Machine-learning estimates (not calculations)

ML-r2SCAN run on Fe₂P₂Sn [Cm] finished: energy of the lowest plasmon mode = 19.2 eV
ML-r2SCAN+rVV10 and r2SCAN run on MgCd4Se5 [R3m] finished: maximum energy harvesting figure of merit = 0.84 GPa
ML-r2SCAN run on AgIn₂MoSn [P4/nmm] finished: R at λ = 550 nm = 54.9 %
ML-r2SCAN run on La₂Ru₃Sc₂ [C2/m] finished: atomisation energy per atom = 5.36 eV per atom
ML-r2SCAN+rVV10 run on amorphous Hf69Ge15Nb10Si6 oxide (remark: a learned potential made the glass) finished: average cation coordination number = 5.89
ML-r2SCAN run on InPd₆Sn [Pmm2] finished: atomisation energy per atom = 4.26 eV per atom
ML-r2SCAN run on PtSc₂Si₂ [C2/m] finished: elastic constant C44 = 77.0 GPa
ML-r2SCAN run on GdSn2O4 [C2/c] finished: slope of Eg versus pressure = -33 meV/GPa